Y10In3As3 (Pmm2, No. 25) / ML-r²SCAN / plasma frequency 1.6 eV
Si0.65La0.29Sc0.06O1.82 glass / an ML model of a learned potential / density 3.6 g/cm³
Fr2BaZn3F12 (R-3m), (10-17) surface / ML-r2SCAN+D4 / surface energy 0.4 J/m²
Cd3ZnTe4 (I-42m), interstitial Ni, in the growth that favours it most / ML-r2SCAN+rVV10 with HSE06 band edges (remark: further charges may be stable) / formation energy with Fermi level in mid gap 1.7 eV